Machine-learning estimates, not calculations

crystal & functional & remark & work of separation per unit area [J m-2] \\
\hline
MnIr (110) (P4/mmm) deposited on GdNbO$_{4}$ (010) (C2/c) & ML-estimated r2SCAN+rVV10 & this method failed a lab check: work of separation & 1.62 \\
TaSi$_{2}$ (0001) (P6$_{4}$22) deposited on Au (110) (Fm$\bar{3}$m) & ML-estimated r2SCAN+rVV10 & - & 3.02 \\
I-42d SiO2(110) on Pca21 ZrO2(100) & ML-estimated r2SCAN+rVV10 & - & 3.07 \\
Pnma NiGe(001) on I-42d ZnCN2(100) & ML-estimated r2SCAN+rVV10 & this method failed a lab check: work of separation & 0.52 \\
Cr$_{3}$C (001) (Pnma) deposited on NbGe$_{2}$ (10$\bar{1}$0) (P6$_{2}$22) & ML-estimated r2SCAN+rVV10 & - & 5.03 \\
CoSn$_{2}$ (110) (I4/mcm) deposited on ScS (100) (Fm$\bar{3}$m) & ML-estimated r2SCAN+rVV10 & - & 1.13 \\
RbI (110) (Fm$\bar{3}$m) deposited on BaSnO$_{3}$ (110) (Pm$\bar{3}$m) & ML-estimated r2SCAN+rVV10 & - & 0.58 \\
Fm-3m ThN(100) on Cmcm NaAlF4(010) & ML-estimated r2SCAN+rVV10 & this method failed a lab check: work of separation & 0.85 \\